Estimates, from a fitted model

# ML-estimated bulk modulus [GPa]; ML-estimated melting point T_m [K]
Fe3N7Yb2, 143 1628
LaCo, 54 1107
SrBi2, 40.4 1042
AlVFeN, 180 1786
AlBr2, 9.7 498
Ir0.19Co0.81O2, 135 1235
La0.2925Fe2.6325Ca0.081Mg0.069Al1.9Si3O12, 178 1747
Fe2.6325Mn0.2925Ca0.081Mg0.069Al1.9Si3O12, 179 1712
PH4As4O6Br, 20.4 500
BeP4, 73 1209
Ga6Te, 50 663
B0.73Ga0.27PO4, 54 1107
CaLuBa2O6, 102 2051
Nb2InIr, 199 2001
CrCoGaS, 122 1320
Rh4Ir2O9, 240 1635
Ca3Cr2(TeO4)3, 72 1597
V2N, 265 2359
MgGe, 54 977
VClBr, 22.0 1078
SmZn66, 73 809
CsEuP4Fe4, 58 1513
ZnIn2Cl2O9, 37.9 852
CsAgS, 17.4 939
Si2Al2PbS8, 31.3 1222
P3Br7, 8.5 310
Pr2Mg3Cl6O21, 37.5 722
YbMn2C, 118 1634
Ga(FeB)2, 165 1488
Mn0.5Zn0.5P, 81 1207
CaTbFeMoO6, 147 1668
CaDy2Ga2O7, 146 1961